Values estimated by a neural network for real and hypothetical materials (not simulated directly).

Calculations on Ba2NaAlH8 in P-4 with ML-r²SCAN yield a m_h* of 1.63 m₀.

Calculations on Y3AsO6 in R-3 with ML-r²SCAN yield a m_h* of 3.4 m₀.

Calculations on Ba2CrNbO6 in Fm-3m with ML-r2SCAN+U yield a m_h* of 3.3 m₀.

With ML-r²SCAN, we obtain for AgTiF5 in Immm a m_h* of 2.62 m₀.

With ML-r²SCAN, we obtain for Bi2Te4O11 in C2/c a m_h* of 2.88 m₀.

With ML-r²SCAN, we obtain for Pr17Dy6LuO36 in P1 a m_h* of 7.0 m₀.

With ML-r2SCAN+rVV10, we obtain for C15H12Br2O3 in P-1 a m_h* of 8.1 m₀.

With ML-r2SCAN+rVV10, we obtain for Li2CaMg2ON2 in R-3m a m_h* of 1.37 m₀.